Crystal	Space group	Theory	C13 [GPa]
Co1 In1 Y1	C2/m	ML-DFT-r2SCAN	46
Mg11 Sc4 Si1	P-6m2	ML-DFT-r2SCAN	22
C1 Co2 Ga1 P1 Si1 Zr4	P4mm	ML-DFT-r2SCAN	102
Ba1 Ca2 Ga4 La1	R-3m	ML-DFT-r2SCAN	17